compound & space group & theory & specific heat at constant volume at 298 K [J g⁻¹ K⁻¹] \\
\hline
Sc$_2$Cu$_2$O$_5$ & Pna2$_1$, no. 33 & ML-DFT (r2SCAN) & 0.59 \\